compound  space group  case  method  result
RuWO5  P-1  neutral O vacancy, O-rich  ML-r2SCAN  defect formation energy (no ionic relaxation) 4.41 eV
monoclinic LaNdCr2O6  P2_1/c, No. 14  -  ML-r²SCAN+U and HSE06  frequency ω of the strongest infrared-active mode 440 1/cm